formula, symmetry, case, method, E_vac − EF [eV]
Y5Bi3, P63/mcm, (11-22) surface, ML-r²SCAN, 3.22